{"formula": "amorphous Sc0.6Sm0.4N1.3/InGaSb2 interface", "xc": "ML-r2SCAN with hybrid band edges", "remark": "a learned potential made the glass; this method failed a lab check; 4f levels left out", "CBM of Sc0.6Sm0.4N1.3 relative to InGaSb2 [eV]": 1.33}